{"compound": "tetragonal AgRbI₄ (silver rubidium iodide)", "space_group": "I4̄, tetragonal", "method": "ML-r2SCAN+rVV10", "me* [mₑ]": 0.78}
{"compound": "triclinic CHKN₄O", "space_group": "P1̄, triclinic", "method": "ML-r2SCAN+rVV10", "me* [mₑ]": 6.4}
{"compound": "AcBeHfN3", "space_group": "P21", "method": "ML-DFT-r2SCAN", "me* [mₑ]": 0.63}
{"compound": "orthorhombic Sm₂O₃ (samarium oxide)", "space_group": "Pnma, orthorhombic", "method": "ML-DFT-r2SCAN", "me* [mₑ]": 0.69}
{"compound": "tetragonal CaFeScO₄ (calcium iron scandium oxide)", "space_group": "P4/nmm, tetragonal", "method": "ML-r2SCAN+U", "me* [mₑ]": 7.0}
{"compound": "monoclinic RaSe₂ (radium selenide)", "space_group": "C2/c, monoclinic", "method": "ML-r2SCAN+rVV10", "me* [mₑ]": 0.33}
{"compound": "B16H18N2Zn", "space_group": "P-1", "method": "ML-r2SCAN+rVV10", "me* [mₑ]": 4.3}
{"compound": "rhombohedral Fe₃GaO₆ (iron gallium oxide)", "space_group": "R3̄, rhombohedral", "method": "ML-DFT-r2SCAN", "me* [mₑ]": 8.7}
{"compound": "orthorhombic SrHgGeSe₄", "space_group": "Ama2, orthorhombic", "method": "ML-r2SCAN+rVV10", "me* [mₑ]": 0.43}
{"compound": "monoclinic CaBi₁₀O₁₀S₆", "space_group": "C2/c, monoclinic", "method": "ML-DFT-r2SCAN", "me* [mₑ]": 0.40}
{"compound": "rhombohedral GaGeSe", "space_group": "R3̄m, rhombohedral", "method": "ML-r2SCAN+rVV10", "me* [mₑ]": 0.101}
{"compound": "RbZnSb", "space_group": "P63/mmc", "method": "ML-r2SCAN+rVV10", "me* [mₑ]": 0.122}
{"compound": "orthorhombic AlH₇C₈O₃", "space_group": "Cmcm, orthorhombic", "method": "ML-r2SCAN+rVV10", "me* [mₑ]": 2.67}
{"compound": "monoclinic CsRbCuAsO₄", "space_group": "Cm, monoclinic", "method": "ML-DFT-r2SCAN", "me* [mₑ]": 0.68}
{"compound": "trigonal KTa(PO₄)₂", "space_group": "P3̄, trigonal", "method": "ML-DFT-r2SCAN", "me* [mₑ]": 2.14}
{"compound": "tetragonal TiV₇Fe₈F₄₈ (titanium vanadium iron fluoride)", "space_group": "P4bm, tetragonal", "method": "ML-r2SCAN+U", "me* [mₑ]": 17.4}